{"formula": "TaC (100) (Fm3̄m) on MoSe₂ (0001) (P6₃/mmc)", "xc": "ML-r2SCAN+rVV10", "remark": "this method failed a lab check", "ideal work of separation (W_sep) [J/m2]": 0.70}
{"formula": "La₂AlCrS₆", "sg": "P2₁/c, #14", "xc": "ML-r2SCAN meta-GGA", "directionally averaged lattice thermal conductivity κ_l at room temperature for a monoisotopic composition (Peierls–Boltzmann equation, r2SCAN) [W/(m K)]": 2.94}
{"formula": "amorphous Mg4Sb96", "xc": "ML-r2SCAN+rVV10", "remark": "a learned potential made the glass", "density [g/cm3]": 6.00}
{"formula": "La4HfTiO10", "sg": "Pnma", "xc": "ML-r2SCAN meta-GGA", "α_V/3 at room temperature [ppm/K]": 7.8}
{"formula": "LiInO2", "sg": "R-3m", "xc": "ML-r2SCAN meta-GGA", "remark": "without LO-TO splitting", "highest phonon wavenumber at q = 0 (without LO–TO splitting) [1/cm]": 540}
{"formula": "Sr₉Hf₃Ti₂Rh₉", "sg": "P6̄m2, #187", "xc": "ML-r2SCAN meta-GGA", "formation energy [eV atom⁻¹]": -0.47}
{"formula": "junction between Ge and SiGe (Ge content 87.5%), pseudomorphic on Si₀.₈₁₂₅Ge₀.₁₈₇₅(001)", "xc": "ML-HSE06+SOC", "remark": "this method failed a lab check", "VBM of the first layer relative to the second layer [eV]": 0.14}
{"formula": "YRhMoO₆", "sg": "P2₁, #4", "xc": "ML-r2SCAN+U", "conduction-band effective mass [mₑ]": 2.15}
{"formula": "film of Rh₂P on β-Ga₂O₃ (100)", "xc": "ML-r2SCAN meta-GGA", "specific interface energy γ_i [J/m2]": 1.77}
{"formula": "BaSc₂Si₆B₆", "sg": "P1̄, #2", "case": "Si–B antisite pair, charge: 0", "xc": "ML-r2SCAN meta-GGA", "defect formation energy E_form of a closely spaced antisite pair [eV]": 1.84}
{"formula": "Co3Ni3Cu", "sg": "P6/mmm", "xc": "ML-r2SCAN meta-GGA", "estimated energy band gap [eV]": 0.00}
{"formula": "Y2(CO3)3", "sg": "I213", "case": "Cl on O's site", "xc": "ML-HSE06 hybrid DFT", "remark": "further charges may be stable", "charge-state transition level (0/-) referenced to the VBM [eV]": 4.56}
{"formula": "Sc (0001) coating on B-type pentoxide-structured Ta₂O₅ (110)", "xc": "ML-r2SCAN+rVV10 with HSE06 band edges", "n-SBH [eV]": 0.54}
{"formula": "junction between InAsP (P content 18.75%) and AlAsSb (Sb content 87.5%), pseudomorphic on InP(001)", "xc": "ML-HSE06+SOC", "remark": "this method failed a lab check", "VBM of the first layer relative to the second layer [eV]": -0.32}
{"formula": "platinum", "case": "Se in dilute solid solution", "xc": "ML-r2SCAN meta-GGA", "enthalpy of dissolution of the solute from its elemental form [eV]": 1.38}
{"formula": "Hf8Mn8Ir9Pd3", "sg": "R3m", "xc": "ML-r2SCAN meta-GGA", "plasma frequency ω_p [eV]": 2.03}
{"formula": "CdSO4", "sg": "Cmcm", "xc": "ML-DFT (PBEsol)", "estimated energy band gap [eV]": 2.96}
{"formula": "LuY₂PtC", "sg": "C2/m, #12", "xc": "ML-r2SCAN meta-GGA", "estimated energy band gap [eV]": 0.00}
{"formula": "PdAg₂₄Sn₇", "sg": "Imm2, #44", "xc": "ML-r2SCAN meta-GGA", "formation energy [eV atom⁻¹]": 0.02}
{"formula": "Ta4ReN3", "sg": "Amm2", "case": "(100) surface", "xc": "ML-r2SCAN meta-GGA", "E_vac − E_F [eV]": 4.05}
{"formula": "Y2Hf2NbN6", "sg": "C2/m", "case": "(40-1) surface", "xc": "ML-r2SCAN meta-GGA", "ΔE_F* (r2SCAN) [eV]": -2.47}
{"formula": "(101̄) Ba₃GaSb surface", "sg": "P1̄, #2", "xc": "ML-r2SCAN meta-GGA", "ΔE_H* (r2SCAN) [eV]": -0.48}
{"formula": "TbMn₆Sn₆", "sg": "P6/mmm, #191", "xc": "ML-r2SCAN meta-GGA", "plasma frequency ω_p [eV]": 3.23}
{"formula": "Sr3Se2S", "sg": "Cc", "case": "Se on S's site, in the growth that favours it most", "xc": "ML-r2SCAN+rVV10 with HSE06 band edges", "remark": "further charges may be stable", "formation energy with the Fermi level at midgap [eV]": 0.02}